Machine-learning estimates, not calculations

| crystal | space group | case | method | binding energy of the complex (Al$_{\mathrm{Hf}}$[-] + Si$_{\mathrm{O}}$[0] → (Al$_{\mathrm{Hf}}$-Si$_{\mathrm{O}}$)[-], positive if bound) [eV] |
|---|---|---|---|---|
| HfO2 | Pca21 | Al on Hf's site next to Si on O's site | surrogate HSE06 | 1.22 |